the PdSn<sub>4</sub>/c-BN(001) contact was studied in ML-DFT (r2SCAN), where its interface energy per unit area equals 4.60 J/m2. Within ML-r2SCAN+rVV10, Ca3ScAlSb4 (space group R3c) is found to have an effective mass (holes) of 0.35 mₑ.